Compound, Symmetry, Case, Theory, Remark, Result
a-B₀.₇Sn₀.₃O₁.₂N₀.₃/SiGe stack, -, -, ML-r2SCAN with hybrid band edges, a learned potential made the glass; this method failed a lab check, electron barrier 1.63 eV
LaRu₂SbN, #63, -, "ML-r2SCAN, quasi-harmonic to first order", -, mean linear thermal expansion at 300 K by r2SCAN 8.2 10⁻⁶/K
amorphous Al52Y29Si19 oxynitride with 31% N, -, -, ML-r2SCAN+rVV10, a learned potential made the glass, density 3.76 g/cm³
amorphous Ti47Ga22Se31, -, -, ML-r2SCAN+rVV10, a learned potential made the glass, density 5.16 g/cm³
SnHf₃O₈, #13, temp. 300 K, ML-r2SCAN, -, isotopically pure lattice thermal conductivity 10.3 W/(m K)
CsC4, R-3m, (01-12) surface, ML-r2SCAN+rVV10, -, work function 2.20 eV
Au(100)/1L GaSe contact, -, -, ML-r2SCAN+rVV10 with HSE06 band edges, this method failed a lab check, electron barrier 0.99 eV
a-As₁₁Ga₇S₈₂, -, -, ML-r2SCAN+D3, a learned potential made the glass, formation energy -0.06 eV/atom
CrSi₃/a-SiO₂, -, -, ML-r2SCAN, a learned potential made the glass, unrelaxed work of separation 0.51 J/m²
Co₃Rh₅, #65, -, ML-r2SCAN, -, shear modulus 110 GPa
K₁₄MnCoSi₄O₂₀, #82, -, ML-HSE06, -, estimated band gap 2.04 eV
CaTi₁₀Ga₂₆O₅(001) surface, #139, -, ML-RPBE, -, adsorption energy of N by RPBE 0.15 eV
Cu₂FeSnS₄, #121, -, ML-r2SCAN and PBEsol+U, -, static permittivity 13.5
a-Hf₀.₇₂Mg₀.₂₃Al₀.₀₅O₀.₆₆₅N₀.₇₂, -, -, ML-r2SCAN, a learned potential made the glass, static dielectric constant 21.6
Bi₈Te(011̄3) surface, #164, -, ML-r2SCAN+rVV10, -, work function 4.15 eV
Ag(001)/LiGaO₂(010), -, -, ML-r2SCAN+rVV10 with HSE06 band edges, -, electron barrier 1.82 eV
amorphous As77Sc23 oxynitride with 26% N, -, -, ML-HSE06, a learned potential made the glass, estimated gap with tail states 3.56 eV
Ba₇La₇Bi₃S₃, #164, -, ML-r2SCAN, -, plasma frequency 1.64 eV
ordered Mg₀.₈Zn₀.₂Se, #156, temp. 300 K, ML-r2SCAN+rVV10, -, isotopically pure lattice thermal conductivity 13.2 W/(m K)
amorphous 70Lu₂O₃-21P₂O₅-9Al₂O₃ (mol%), -, -, ML-r2SCAN, a learned potential made the glass, static dielectric constant 11.8
junction between InAlAs (In fraction 0.875) and In₀.₅Al₀.₅P₀.₅Sb₀.₅ on InP₀.₈₁₂₅Sb₀.₁₈₇₅(001), -, -, ML-HSE06 + spin-orbit coupling, this method failed a lab check, electron barrier from the first layer into the second 0.95 eV
"crystalline W₃Ti/a-HfO₂, interfacial oxygen 2 nm⁻²", -, -, ML-r2SCAN, a learned potential made the glass; this method failed a lab check, effective work function 3.93 eV
Ir5Si4, P4/m, -, ML-r2SCAN, without LO-TO splitting, top optical phonon 460 cm⁻¹
Li₂ScIn₁₆Ga₆(011̄2) surface, #166, -, ML-r2SCAN, -, work function 3.99 eV